Surrogate-model predictions

ML-predicted HSE06 hybrid DFT predicts that magnesium replacing indium neighboring nitrogen replacing oxygen in InGaZnO4 [P2/m] (an ordered alloy) has a binding energy E_b for neutral pair from neutral constituents (positive means attraction) of 0.53 eV.

ML-predicted HSE06 hybrid DFT predicts that Cl on C's site next to F on C's site in 4H-SiC [P63mc] (remark: shallow levels aren't counted) has a (+/2+) CTL above the VBM of 2.2 eV.

ML-predicted HSE06 hybrid DFT gives niobium replacing hafnium neighboring interstitial lithium in monoclinic HfO2 [P21/c] a binding energy E_b for Fermi level at the host's own trapped hole's level (positive means attraction) of -0.09 eV.

estimated HSE06 hybrid DFT predicts that boron replacing aluminum neighboring fluorine replacing oxygen in α-Al2O3 [R-3c] has a binding energy E_b for B_Al^{2-} + F_O^{-} → (B_Al–F_O)^{3-} (positive means attraction) of 1.8 eV.

ML-HSE06 hybrid DFT gives indium replacing zinc neighboring antimony replacing zinc in wurtzite ZnO [P63mc] a binding energy E_b for neutral pair from neutral constituents (positive means attraction) of -0.39 eV.

surrogate HSE06 hybrid DFT predicts that Al on B's site next to interstitial F in h-BN [P63/mmc] has a binding energy E_b for Fermi level at the conduction band minimum (positive means attraction) of 0.35 eV.

surrogate HSE06 hybrid DFT gives a vacancy neighboring interstitial cobalt in diamond cubic Si [Fd-3m] a binding energy E_b for Fermi level at the valence band maximum (positive means attraction) of 0.91 eV.

ML-estimated HSE06 hybrid DFT predicts that N migration by the interstitial mechanism in HfZrO4 [Pc] (ordered ferroelectric, charge -1) has a migration barrier of 0.96 eV.

surrogate HSE06 hybrid DFT predicts that Te on N's site next to interstitial Mn in beta-Si3N4 [P63/m] has a binding energy E_b for Te_N^{+} + Mn_i^{2+} → (Te_N–Mn_i)^{3+} (positive means attraction) of -1.01 eV.

ML-predicted HSE06 hybrid DFT predicts that tellurium replacing oxygen neighboring the gallium self-interstitial in beta-Ga2O3 (remark: shallow levels aren't counted) has a (+/3+) CTL above the VBM of 3.57 eV.

estimated HSE06 hybrid DFT gives Be on Ge's site next to Nb on Ge's site in α-quartz GeO2 [P3121] a binding energy E_b for Be_Ge^{-} + Nb_Ge^{+} → (Be_Ge–Nb_Ge)^{0} (positive means attraction) of 1.35 eV.

ML-estimated r2SCAN meta-GGA gives interstitial hafnium diffusion in wurtzite AlN [P63mc] (doubly positive) a migration barrier of 1.99 eV.

ML-HSE06 hybrid DFT gives boron replacing zirconium neighboring interstitial hydrogen in monoclinic ZrO2 [P21/c] (remark: shallow levels aren't counted) a (0/+) CTL above the VBM of 0.72 eV.

ML-HSE06 hybrid DFT gives phosphorus replacing oxygen neighboring interstitial copper in α-quartz SiO2 [P3221] a binding energy E_b for P_O^{2+} + Cu_i^{2+} → (P_O–Cu_i)^{4+} (positive means attraction) of -1.53 eV.

surrogate HSE06 hybrid DFT gives aluminum replacing lanthanum neighboring interstitial copper in hexagonal La2O3 (remark: shallow levels aren't counted) a (2+/3+) CTL above the VBM of 0.6 eV.

estimated HSE06 hybrid DFT gives potassium replacing silicon neighboring interstitial nickel in ZrSiO4 [I41/amd] (remark: shallow levels aren't counted) a (-/0) CTL below the CBM of 4.04 eV.

ML-HSE06 hybrid DFT predicts that gallium replacing yttrium neighboring sulfur replacing oxygen in C-type Y2O3 has a binding energy E_b for Ga_Y^{2-} + S_O^{0} → (Ga_Y–S_O)^{2-} (positive means attraction) of 1.13 eV.

ML-HSE06 hybrid DFT gives C on Ge's site next to interstitial Cl in diamond-cubic Ge [Fd-3m] a binding energy E_b for neutral pair from neutral constituents (positive means attraction) of 0.55 eV.

ML-estimated r2SCAN meta-GGA predicts that Pd migration by the interstitial mechanism in ZnSe [F-43m] (zinc-blende, charge 0) has a migration barrier of 0.4 eV.

ML-HSE06 hybrid DFT gives Cl on S's site next to W on Mo's site in 2H-MoS2 [P63/mmc] a binding energy E_b for neutral pair from neutral constituents (positive means attraction) of 0.06 eV.

ML-estimated HSE06 hybrid DFT predicts that interstitial potassium neighboring interstitial potassium in antiferrodistortive SrTiO3 has a binding energy E_b for Fermi level at the conduction band minimum (positive means attraction) of -0.1 eV.

ML-predicted r2SCAN meta-GGA predicts that beryllium-vacancy-assisted migration of beryllium-site gallium in wurtzite BeO [P63mc] (singly negative) has a migration barrier of 1.98 eV.

surrogate HSE06 hybrid DFT predicts that boron replacing gallium neighboring lithium replacing gallium in zinc-blende GaAs (remark: shallow levels aren't counted) has a (-/0) CTL above the VBM of 0.08 eV.

ML-HSE06 hybrid DFT gives molybdenum replacing cadmium neighboring tin replacing cadmium in cubic CdTe (remark: shallow levels aren't counted) a (0/2+) CTL above the VBM of 0.89 eV.